Approximate values from a learned model for known or invented materials.

formula, functional, remark, work of separation [J/m²]
orthorhombic BaPd (010)/orthorhombic Zn2SnO4 (010) [spinel (110)] interface, ML-r²SCAN+rVV10, this method failed a lab check, 2.3
"I-43d Sc4C3(100) on Fm-3m BaO(100), fit 2", ML-r²SCAN+rVV10, this method failed a lab check, 1.3
perovskite SrBiO3 (011)/pyrite-type CuS2 (110) interface, ML-r²SCAN+rVV10, this method failed a lab check, 1.0
C49 ZrSi2 (001)/B2 TbMg (110) interface, ML-r²SCAN+rVV10, this method failed a lab check, 2.6
"cubic NaCl (110)/fcc Al (111) interface, coincidence cell 2", ML-r²SCAN+rVV10, this method failed a lab check, 0.4
orthorhombic BeSiN2 (010)/orthorhombic Na2PtO2 (011) interface, ML-r²SCAN+rVV10, this method failed a lab check, 1.5
R-3m CdCN2(01-12) on P42/mnm TiO2(100), ML-r²SCAN+rVV10, this method failed a lab check, 0.6
tetragonal MgF2 (100)/marcasite-type CuSe2 (010) interface, ML-r²SCAN+rVV10, this method failed a lab check, 0.3
δ-Ni2Si (101)/cubic SrN2O6 (111) interface, ML-r²SCAN+rVV10, this method failed a lab check, 0.8
"hexagonal SrAg5 (0001)/cubic ZnS (110) interface, coincidence cell 4", ML-r²SCAN+rVV10, this method failed a lab check, 0.9
Pm-3m ZrRu(110) on P-3m1 La2O3(01-11), ML-r²SCAN+rVV10, this method failed a lab check, 1.7
monoclinic As2Te3 (100)/hexagonal ZnS (10-10) [4H polytype] interface, ML-r²SCAN+rVV10, this method failed a lab check, 0.3
orthorhombic As2O5 (101)/tetragonal ZnCN2 (110) interface, ML-r²SCAN+rVV10, this method failed a lab check, 0.8
P-3m1 Ba5Nb4O15(0001) on P-4m2 InGaSb2(112) [zincblende (110)], ML-r²SCAN+rVV10, this method failed a lab check, 0.3
bcc W (110)/monoclinic TiS3 (001) interface, ML-r²SCAN+rVV10, this method failed a lab check, 3.0
orthorhombic InBr (110)/Co2CdSiTe4 (001) [I-42m] interface, ML-r²SCAN+rVV10, this method failed a lab check, 0.4
cubic KBr (100)/trigonal Ti6O (0001) interface, ML-r²SCAN+rVV10, this method failed a lab check, 0.9
cubic NaCl (110)/cubic LaAlO3 (110) interface, ML-r²SCAN+rVV10, this method failed a lab check, 0.9
tetragonal ZnF2 (110)/orthorhombic ZnGeN2 (120) interface, ML-r²SCAN+rVV10, this method failed a lab check, 1.5
β-KBiS2 (10-11)/cubic Cs2PtCl6 (111) interface, ML-r²SCAN+rVV10, this method failed a lab check, 0.2
cubic RuAl (110)/cubic CoGa (110) interface, ML-r²SCAN+rVV10, this method failed a lab check, 4.3
cubic TiC (100)/tetragonal MgSiAs2 (001) interface, ML-r²SCAN+rVV10, this method failed a lab check, 1.3
InSe (0001) [P-6m2]/fluorite-type HgF2 (100) interface, ML-r²SCAN+rVV10, this method failed a lab check, 0.5
cubic CaSe (100)/TiSi2-type RuAl2 (111) interface, ML-r²SCAN+rVV10, this method failed a lab check, 0.9